Machine-learning estimates, not calculations

When the V_Ge defect in the first coordination shell of substitutional Bi on the Ge site in diamond-cubic Ge (space group Fd-3m) is calculated with surrogate HSE06, the pair binding energy at total charge -1 is 1.48 eV.
We ran ML-estimated HSE06 on a Ce_i interstitial next to a Mn interstitial in ceria (CeO2) (space group Fm-3m) and found that its binding energy, neutral complex from neutral partners is 1.03 eV.
When a single Fe atom replacing Zr in the first coordination shell of the Al_Hf substitutional defect in HfZrO4 (space group Pc) (an ordered alloy) is calculated with surrogate HSE06, the binding energy at E_F = the host's own trapped hole's level is 0.4 eV.
We ran ML-estimated HSE06 on the nearest-neighbour pair of an interstitial Ni atom and a single In atom replacing Cd in sphalerite-type CdTe and found that its binding energy (positive if they attract) (In_Cd(+1) + Ni_i(0) → In_Cd–Ni_i(+1)) is 0.1 eV.
We ran ML-predicted HSE06 on the Al_Si-Pt_C complex in 3C-SiC (space group F-43m) and found that its energy released by the reaction Al_Si(-1) + Pt_C(+1) → Al_Si–Pt_C(0) is 1.14 eV.
We ran ML-predicted HSE06 on Ta substituting for B adjacent to substitutional Ge on the B site in cubic BAs and found that its fixed-charge binding energy for Ge_B(+1) + Ta_B(+1) → Ge_B–Ta_B(+2) is -0.33 eV.
When the first-neighbour pair formed by Si on the Ga sublattice and the Te-on-As substitution in zinc-blende GaAs (space group F-43m) is calculated with ML-predicted HSE06, the association energy for Si_Ga(+1) + Te_As(+1) → Si_Ga–Te_As(+2) is -0.51 eV.
When Mn on Al's site next to Ti on Al's site in w-AlN is calculated with surrogate HSE06, the pair binding energy (Mn_Al(+1) + Ti_Al(+1) → Mn_Al–Ti_Al(+2)) is -0.42 eV.
We ran ML-HSE06 on a nearest-neighbor pair of a tellurium atom occupying an oxygen site and a scandium atom occupying a hafnium site in monoclinic HfO2 and found that its binding energy (positive if they attract) (Sc_Hf(-1) + Te_O(-2) → Sc_Hf–Te_O(-3)) is 0.23 eV.
We ran estimated HSE06 on interstitial Mn next to interstitial Mn in cubic diamond (C) and found that its fixed-charge binding energy for Mn_i(0) + Mn_i(+1) → Mn_i–Mn_i(+1) is 2.57 eV.
When the nearest-neighbour configuration of a single N vacancy and an extra Ga atom between lattice sites in wurtzite GaN (space group P63mc) is calculated with surrogate HSE06, the charge-neutral pair binding energy is 3.39 eV.
We ran surrogate HSE06 on the Nb-on-In substitution in the first coordination shell of the N-on-O substitution in bixbyite In2O3 and found that its binding energy of the pair in charge state +3 is -0.15 eV.
When Ba on Ga's site next to Re on In's site in In0.5Ga0.5As, with In and Ga in alternate (001) planes (the real alloy is mostly random) is calculated with ML-estimated HSE06, the stabilization energy of the pair in Ba_Ga(-1) + Re_In(+1) → Ba_Ga–Re_In(0) is 0.51 eV.
We ran estimated HSE06 on a vacancy on the Al site next to an O interstitial in θ-Al2O3 and found that its binding energy for all-neutral constituents is 2.69 eV.
When Re occupying one Ga site and Mg substituting for Ga side by side in zinc-blende GaP is calculated with ML-predicted HSE06, the complex binding energy for total charge +1 is 0.7 eV.
When substitutional silver on the silicon sublattice next to a palladium atom occupying a silicon site in diamond cubic Si (space group Fd-3m) is calculated with surrogate HSE06, the binding energy (positive if they attract) (Fermi level at mid-gap) is 1.58 eV.